Estimates for ideal, clean interfaces

ML-r2SCAN+rVV10 run on Pnma GeSe(100) on R-3m RbHoO2(10-14) finished: work of separation = 0.51 J m-2
ML-r2SCAN+rVV10 run on Bi2O2Te(112) with a Co2FeAl(110) overlayer (remark: this method failed a lab check: work of separation) finished: work of separation = 1.49 J m-2
ML-r2SCAN+rVV10 run on CaB2O4(001) with a Cu2CdSiTe4(110) overlayer finished: work of separation = 0.36 J m-2
ML-r2SCAN+rVV10 run on cubic CsPbBr3(100) with a Cs(100) overlayer (remark: this method failed a lab check: work of separation) finished: work of separation = 0.62 J m-2
ML-r2SCAN+rVV10 run on Pt3Sn(111) on top of WSi-terminated W5Si3(110) (W5Si3 structure) (remark: this method has passed no lab check, and failed one on pairs that react) finished: work of separation = 3.97 J m-2
ML-r2SCAN+rVV10 run on Cmcm ScGe2(010) on Cmcm ZrGe2(010) finished: work of separation = 3.68 J m-2
ML-r2SCAN+rVV10 run on MoB2(10-14) with a ZrGe2(010) overlayer finished: work of separation = 2.9 J m-2
ML-r2SCAN+rVV10 run on Pnma Co2Si(101) on P-3m1 CaMg2Sb2(0001) (remark: this method failed a lab check: work of separation) finished: work of separation = 1.91 J m-2
ML-r2SCAN+rVV10 run on TmTl(110) with a Ta3B2(110) overlayer finished: work of separation = 3.2 J m-2
ML-r2SCAN+rVV10 run on I-42d CuInS2(101) on Fm-3m KF(100) finished: work of separation = 0.24 J m-2
ML-r2SCAN+rVV10 run on Fm-3m CdO(100) on Pnnm Bi2O2S(110) finished: work of separation = 0.61 J m-2
ML-r2SCAN+rVV10 run on BiTaO4(010) with a Ca3Ti2O7(110) overlayer finished: work of separation = 0.76 J m-2
ML-r2SCAN+rVV10 run on Sr(001) on top of CoSi2(110) (fluorite structure) (remark: this method has passed no lab check, and failed one on pairs that react) finished: work of separation = 1.88 J m-2
ML-r2SCAN+rVV10 run on TiB(210) with an YbHg(110) overlayer finished: work of separation = 2.17 J m-2
ML-r2SCAN+rVV10 run on PtGe2(010) with a PdCoO2(01-12) overlayer finished: work of separation = 1.74 J m-2
ML-r2SCAN+rVV10 run on CuMnAs(001) with a HoTl(110) overlayer finished: work of separation = 2.66 J m-2
ML-r2SCAN+rVV10 run on Na(110) with a Zr(10-11) overlayer finished: work of separation = 1.23 J m-2
ML-r2SCAN+rVV10 run on I4/mcm W2B(211) on Fm-3m AgBr(100) (remark: this method failed a lab check: work of separation) finished: work of separation = 1.57 J m-2
ML-r2SCAN+rVV10 run on AlB2-type YSi2(10-10) with a CuAl(001) overlayer finished: work of separation = 3.06 J m-2
ML-r2SCAN+rVV10 run on Sr3SiO(010) with a TaNi2(001) overlayer (remark: this method failed a lab check: work of separation) finished: work of separation = 1.67 J m-2
ML-r2SCAN+rVV10 run on ThOTe(001) with a CuGaO2(01-12) overlayer finished: work of separation = 0.41 J m-2
ML-r2SCAN+rVV10 run on Sc2O2S(0001) with a Zr2Ni(110) overlayer (remark: this method failed a lab check: work of separation) finished: work of separation = 1.81 J m-2
ML-r2SCAN+rVV10 run on hexagonal MoTe2(0001) with a ZrGe(001) overlayer (remark: this method failed a lab check: work of separation) finished: work of separation = 0.65 J m-2
ML-r2SCAN+rVV10 run on P63/mmc Ti2AlN(0001) on I-42d CuGaS2(101) (remark: this method failed a lab check: work of separation) finished: work of separation = 3.26 J m-2
ML-r2SCAN+rVV10 run on TlBr(100) with a Pt2Si(112) overlayer (remark: this method failed a lab check: work of separation) finished: work of separation = 0.72 J m-2
ML-r2SCAN+rVV10 run on ZrS2(0001) with a Ti3Al(0001) overlayer (remark: this method failed a lab check: work of separation) finished: work of separation = 2.14 J m-2
ML-r2SCAN+rVV10 run on Pn-3m SiC2N4(110) on P-3m1 SnSe2(0001) finished: work of separation = 0.11 J m-2
ML-r2SCAN+rVV10 run on Cu3Au(111) with a Lu(0001) overlayer finished: work of separation = 3.48 J m-2
ML-r2SCAN+rVV10 run on BaMg2P2(0001) with a Mo2GaC(0001) overlayer (remark: this method failed a lab check: work of separation) finished: work of separation = 2.22 J m-2
ML-r2SCAN+rVV10 run on Al(001) on V2C(110) (ζ-Fe2N structure) (remark: this method has passed no lab check, and failed one on pairs that react) finished: work of separation = 3.84 J m-2
ML-r2SCAN+rVV10 run on F-43m InSb(110) on P4/nmm SmSF(001) finished: work of separation = 0.34 J m-2
ML-r2SCAN+rVV10 run on Al(111) with a CuAu3(110) overlayer finished: work of separation = 2.7 J m-2